| compound | symmetry | system | theory | migration barrier [eV] |
|---|---|---|---|---|
| CZrO4 | P2_1, no. 4 | vacancy-mediated O self-diffusion, ion charge: -2, path: the easiest | ML-HSE06 on a learned potential's paths | 0.66 |
| GeSb2S4 | R-3m | S migration by the vacancy mechanism, charge: -2, path: the easiest | ML-HSE06 on a learned potential's paths | 0.66 |
| radium manganese nickel oxide (Ra2MnNi3O7) | Cmmm, no. 65 | Ra(i) migration, ion charge: 2, path: the easiest | ML-r²SCAN on a learned potential's paths | 1.25 |
| SrCaTi4O10 | P21 | Ca migration by the vacancy mechanism, charge: 2, path: the easiest | ML-HSE06 on a learned potential's paths | 2.80 |
| platinum calcium fluoride (PtCaF6) | R-3, no. 148 | vacancy-mediated F self-diffusion, ion charge: -1, path: the easiest | ML-r²SCAN+U on a learned potential's paths | 0.71 |
| Bi2O2Te | Pnnm | O migration by the vacancy mechanism, charge: -2, path: the easiest | ML-r²SCAN on a learned potential's paths | 0.38 |
| ZrNiAl-type HfRuP | - | vacancy-mediated Hf self-diffusion, path: the easiest | ML-r²SCAN on a learned potential's paths | 3.23 |
| Ca4Nb2O9 | P21/c | Ca migration by the vacancy mechanism, charge: 3, path: the easiest | ML-r²SCAN on a learned potential's paths | 1.06 |
| barium gallium germanide (Ba3GaGe2) | Pnma, no. 62 | vacancy-mediated Ba self-diffusion, path: the easiest | ML-r²SCAN on a learned potential's paths | 0.60 |
| Fe6Ge2C | P4/mmm, no. 123 | C(i) migration, path: the easiest | ML-r²SCAN on a learned potential's paths | 1.11 |
| Ba3Ta2O5N2 | P1, no. 1 | Ba(i) migration, ion charge: 2, path: the easiest | ML-r²SCAN on a learned potential's paths | 0.69 |
| barium titanium oxide (Ba2Ti6O13) | C2/m, no. 12 | Ba(i) migration, ion charge: 2, path: the easiest | ML-HSE06 on a learned potential's paths | 2.75 |
| Mg3ZnTe4 | Cm | Mg migration by the interstitial mechanism, charge: 2, path: the easiest | ML-r²SCAN on a learned potential's paths | 0.55 |
| CaSc2O4 (calcium scandium oxide) | P2_1/m, no. 11 | vacancy-mediated Ca self-diffusion, ion charge: 2, path: the easiest | ML-HSE06 on a learned potential's paths | 1.04 |
| lanthanum thallium oxide (LaTlO3) | Pnma, no. 62 | vacancy-mediated O self-diffusion, ion charge: -2, path: the easiest | ML-HSE06 on a learned potential's paths | 0.47 |
| intermetallic NdAg4In6 | P-6m2, no. 187 | vacancy-mediated Nd self-diffusion, path: the easiest | ML-r²SCAN on a learned potential's paths | 2.70 |
| GeBi4Se7 | P-3m1 | Ge migration by the vacancy mechanism, charge: 2, path: the easiest | ML-HSE06 on a learned potential's paths | 1.54 |
| intermetallic CrRh6Zn5 | Cmmm, no. 65 | vacancy-mediated Zn self-diffusion, path: the easiest | ML-r²SCAN on a learned potential's paths | 1.38 |
| BaY2O4 | Pnma | O migration by the interstitial mechanism, charge: -2, path: the easiest | ML-HSE06 on a learned potential's paths | 0.68 |
| FeAl2O4 (ferrous aluminate) | Fd-3m, no. 227 | Fe(i) migration, ion charge: 2, path: the easiest | ML-HSE06 on a learned potential's paths | 0.99 |
| intermetallic CaMn | Cmcm, no. 63 | Mn(i) migration, path: the easiest | ML-r²SCAN on a learned potential's paths | 0.48 |
| Ba3GeO | Pm-3m, no. 221 | O(i) migration, ion charge: -2, path: the easiest | ML-r²SCAN on a learned potential's paths | 0.50 |
| La3Nb2Bi2Te3S | I4/mmm, no. 139 | Te(i) migration, path: the easiest | ML-r²SCAN+rVV10 on a learned potential's paths | 0.55 |
| ZnGa2GeN4 | I-42m, no. 121 | vacancy-mediated Zn self-diffusion, ion charge: 2, path: the easiest | ML-HSE06 on a learned potential's paths | 2.29 |